Estimates, from a fitted model

# ML-estimated mean atomic volume [Å³]; ML-estimated coefficient of thermal conductivity [W/m·K]; ML-estimated enthalpy of formation [eV/atom]; ML-estimated bulk modulus [gigapascals]; ML-estimated hardness [GPa]
PPt: 15.7, 19.7, -0.57, 186, 8
CuH4C2Se2Br2O2: 16.4, 1.33, -0.43, 12.7, 1.6
Zr3SmTe6Cl3O18: 17.4, 1.22, -2.10, 39.7, 3.6
TbSiTe2: 29, 1.63, -0.99, 40.3, 2.3
Li4Ni0.57Cu0.43TeO6: 9.3, 2.97, -1.86, 98, 5.2
CrLiNaS4 [Pna21]: 22, 1.67, -0.92, 23.8, 1.7
Ba13Gd: 60, 2.65, -0.01, 10.0, 0.42
P2Mn3Si5: 13.4, 7.4, -0.33, 135, 10
BaV2Ni3Li2O10: 11.6, 2.98, -2.19, 83, 6.4
KZrAsO5: 15.4, 2.64, -2.60, 67, 4.5
CuV2WO8: 11.1, 2.55, -2.11, 123, 7.4